Properties predicted by machine learning for possibly hypothetical materials:

| formula | theory | remark | material density [g/cc] |
|---|---|---|---|
| a-Ge$_{37}$Sb$_{27}$S$_{27}$Se$_9$ | ML-r2SCAN+rVV10 | a learned potential made the glass | 4.70 |